However they are worded, all statements below give machine-learned estimates of the named method's results, not calculations or measurements. Some random noise has been added.

The value we adopt for the ML-estimated r²SCAN+rVV10 work of separation of C-ended W₂C (110) covered first with F impurities at 1.1e15 cm⁻² and then with TiN (001) (remark: this method has passed no lab check, and failed one on pairs that react) is 1.8 J/m^2.
The ML-estimated r²SCAN work of separation for Pt (111) on β-gallia-type Ga₂O₃ (100) with O at a coverage of 0.19 ML trapped beneath the film (remark: not checked against measurements) is about 0.1 J/m^2.
For a system consisting of the Cu (001)/N-ended tungsten carbide-type TaN (101̄2) stack with C at a dose of 2.2e14 cm^-2 between the layers (remark: this method has passed no lab check, and failed one on pairs that react), the ML-estimated r²SCAN+rVV10 work of separation after relaxation is 2.0 J/m^2.
ML-estimated r²SCAN interfacial work of separation for CoSi₂ (111) coated with CuZn (110), with 3/4 ML of C at the boundary (remark: not checked against measurements): 1.06 J/m^2.
What does ML-estimated r²SCAN+rVV10 give for the relaxed work of separation (impurity left on the energetically preferred surface) of the interface between Pd (111) and Ta₂O₅ (100) containing an amount of B equivalent to 0.65 ML (remark: this method failed a lab check: a work of adhesion's change between two substrates)? about 1.0 J/m^2.
We report the ML-estimated r²SCAN relaxed work of adhesion for Pt (111) on tetragonal zirconia-type HfO₂ (101) with 4.5 F atoms per square nanometre trapped beneath the film (remark: not checked against measurements) as about 1.0 J/m^2.
Note on a layer of Ag (001) on a substrate of Mo₂N (001) with an amount of F equivalent to 1 ML sandwiched between them (remark: not checked against measurements): relaxed interfacial work of separation with ML-estimated r²SCAN is 1.0 J/m^2.
The short answer is that the ML-estimated r²SCAN+rVV10 work of separation after relaxation for a layer of Pb (001) on a substrate of Ta-ended TaB₂ (0001) with Zr at a dose of 5.1e14 cm^-2 sandwiched between them (remark: this method has passed no lab check, and failed one on pairs that react) is 3.1 J/m^2.
For reference, the ML-estimated r²SCAN relaxed work of adhesion for Pb (001) deposited over an amount of Mn equivalent to 1.12 ML on Ta-ended TaB₂ (0001) (remark: not checked against measurements) is 2.34 J/m^2.
Estimated interfacial work of separation for the interface between Pd (111) and Ta₂C (011̄2) containing N at an areal density of 13.3 nm^-2 (remark: not checked against measurements) (ML-estimated r²SCAN): 0.96 J/m^2.
Method: ML-estimated r²SCAN+rVV10; property: work of separation after relaxation; structure: an interface holding O at an areal density of 7.5 nm^-2 between Sn (100) and 4H-type SiC (112̄0) (remark: this method failed its lab check); value: about 3.1 J/m^2.
Turning to a layer of Ag (111) on a substrate of ZrN (001) with 11.5 atoms of N per square nanometre sandwiched between them (remark: not checked against measurements), the ML-estimated r²SCAN film-substrate work of separation (including relaxation, with the impurity remaining on the surface where it is more stable) amounts to 0.46 J/m^2.
ML-estimated r²SCAN+rVV10 work of separation (relaxed, with the impurity staying on whichever surface gives the lower energy) for rutile-type TiO₂ (101) coated with Pd (111), with 4.0 N atoms per square nanometre at the boundary (remark: this method failed a lab check: a work of adhesion's change between two substrates): 0.4 J/m^2.
For the interfacial work of separation (both surfaces relaxed, impurity retained by the one that binds it more strongly) of Ru (0001) on La₂SiO₅ (1̄01) with 11.0 Mg atoms per square nanometre where the two meet (remark: not checked against measurements), ML-estimated r²SCAN yields 0.7 J/m^2.
Result for the Cr (110)/Zr-ended SrZrO₃ (101) junction incorporating O at 0.58 monolayer coverage (remark: not checked against measurements), ML-estimated r²SCAN level, separation energy per unit area (after relaxation, impurity kept on the side that minimizes the energy): about 0.6 J/m^2.
